Estimated by a model fitted to DFT

tetragonal TmOI(001) covered by tetragonal Pb2ZrTiO6(100) [perovskite (110)] by estimated r2SCAN+rVV10 => work per unit area to separate the interface into two free surfaces 0.32 J/m2
Cd(0001) on YAlO3(100) by estimated r2SCAN+rVV10 (remark: this method failed a lab check: a work of adhesion's change between two substrates) => reversible work per unit area to separate the interface into two free surfaces 0.69 J/m2
orthorhombic Ge2ON2(110) covered by trigonal Ti2O(10-10) by estimated r2SCAN+rVV10 (remark: this method failed a lab check: work of separation) => work per unit area to separate the interface into two free surfaces 4.39 J/m2
orthorhombic TiGe2(010) covered by hexagonal MoP(10-11) by estimated r2SCAN+rVV10 => work per unit area to separate the interface into two free surfaces 2.98 J/m2
rhombohedral CdCN2(11-20) covered by hexagonal Ru(0001) by estimated r2SCAN+rVV10 (remark: this method failed a lab check: work of separation) => work per unit area to separate the interface into two free surfaces 1.63 J/m2
cubic BP(111)B covered by hexagonal CuS(0001) by estimated r2SCAN+rVV10 (remark: this method failed a lab check: work of separation) => work per unit area to separate the interface into two free surfaces 1.57 J/m2
orthorhombic WP2(111) covered by cubic Nb(110) by estimated r2SCAN+rVV10 => work per unit area to separate the interface into two free surfaces 4.06 J/m2
cubic K2S(110) covered by orthorhombic AlGaN2(100) [wurtzite (11-20)] by estimated r2SCAN+rVV10 => work per unit area to separate the interface into two free surfaces 0.76 J/m2